Properties predicted by machine learning for real and hypothetical materials (not simulated directly).

[ML-DFT (r2SCAN)] orthorhombic AuB₂ [Pmmn]: maximum ρλ over the transport axes = 39.2 ×10⁻¹⁶ Ω m²